Ru2GaAlSc2Ca2 (space group P-3m1, trigonal) by ML-r²SCAN → reflectivity (450 nm) 50.5 %
BeGa2SiP4 (space group I-42m) by ML-DD-r2SCANH → DD-r2SCANH minimum direct gap minus fundamental gap 0.057 eV
Yb3Ag5 (space group P4/mmm, tetragonal) by ML-r²SCAN → reflectivity (450 nm) 65.3 %
Mg8Al4Ag2Ru4Pt (space group Immm) by ML-r²SCAN → ε2^inter(0.5 eV) 61